According to ML-r2SCAN+U, K₃TiF₆ (space group P-1) has an electron effective mass of 23.3 m_0.

At the ML-r2SCAN+rVV10 level, Te₃H₆N₃F₁₆ (space group P1) shows an electron effective mass of 9.9 m_0.

At the ML-r2SCAN+rVV10 level, C₁₀H₁₂F₈ (space group P2₁/c) shows an electron effective mass of 3.0 m_0.

According to ML-r2SCAN+U, Li₄CrAsO₆ (space group C2) has an electron effective mass of 1.31 m_0.

At the ML-r²SCAN level, CaMg₂Al₂N₄ (space group Cm) shows an electron effective mass of 0.35 m_0.

According to ML-r2SCAN+rVV10, UHCl2 (space group P63/mmc) has an electron effective mass of 5.8 m_0.

At the ML-r²SCAN level, BaTi₄(AsO₄)₆ (space group R-3) shows an electron effective mass of 14.5 m_0.

According to ML-r2SCAN+rVV10, Ba₃CoUSe₆ (space group R-3c) has an electron effective mass of 6.5 m_0.

According to ML-HSE06 with spin-orbit coupling where it matters, over all directions, MgZn4O5 (space group Cm) has an electron effective mass of 0.275 m_0.

According to ML-r2SCAN+rVV10, strontium disulfide (space group Pnma) has an electron effective mass of 0.54 m_0.

According to ML-r²SCAN, Na₄BrCl₃ (space group I-43m) has an electron effective mass of 0.40 m_0.

At the ML-r2SCAN+rVV10 level, NaNdO₂ (space group R-3m) shows an electron effective mass of 0.73 m_0.